Rough figures, taken from calculations and perturbed at random

compound; space group; system; functional; remark; result
α-quartz SiO2; P3_221; (Ga_Si–Cu_i) defect complex; approximate HSE06; "the host may rearrange around Ga_Si–Cu_i(-2); the host may rearrange around Cu_i(-1)"; binding energy Eb (positive means attraction) for EF at the CBM -0.06 eV
4H-SiC; P6_3mc; Si on the C site paired with substitutional vanadium on the Si site; approximate HSE06; -; ε(2+/+) − Ev 0.74 eV
monoclinic ZrO2; P2_1/c; (Cl_O–Si_Zr) defect complex; approximate HSE06; "Cl_O–Si_Zr(+5) can rearrange into a lower defect; Cl_O–Si_Zr(+5) may not be converged; the host may rearrange around Cl_O–Si_Zr(+5); the host may rearrange around Cl_O(+3)"; binding energy Eb (positive means attraction) for Cl_O³⁺ + Si_Zr⁺ + h⁺ -> (Cl_O–Si_Zr)⁵⁺ 0.75 eV
A-type La2O3; -; (Ge_La–H_i) defect complex; approximate HSE06; "the host may rearrange around Ge_La–H_i(-2); some electrons of Ge_La–H_i(-3) may be the host's own; the host may rearrange around Ge_La–H_i(-3)"; ε(2−/3−) − Ev 5.72 eV
zincite (ZnO); -; (Na_Zn–V_O) defect complex; approximate HSE06; -; ε(+/−) − Ev 2.15 eV
θ-Al2O3; -; (F_O–N_O) defect complex; approximate HSE06; -; ε(0/2−) − Ev 6.52 eV
diamond cubic Si; Fd-3m; (S_Si–V_Si) defect complex; approximate HSE06; -; ε(+/0) − Ev 0.85 eV
monoclinic ordered Hf0.5Zr0.5O2; Pc; (Ta_Hf–H_i) defect complex, long-range-ordered alloy; approximate HSE06; -; binding energy Eb (positive means attraction) for EF at midgap -0.21 eV